Values estimated by a neural network for possibly hypothetical materials:

compound & space group & system & theory & result \\
\hline
Cs$_2$MgFeH$_{10}$ & C2 & (20$\bar{1}$) surface & ML-DFT (r2SCAN) & ionization potential 3.26 eV \\
Pd5B2 on BAs(001) & - & - & ML-DFT (r2SCAN) & interface energy 0.73 J/m² \\
SrCaCo$_2$Ni$_2$As$_4$ & C2/m & - & ML-DFT (r2SCAN) & bulk modulus 72 GPa \\
ZnSiAs2 & P-1 & at 300 K & ML-DFT (r2SCAN) & isotopically pure lattice thermal conductivity 12.2 W/(m K) \\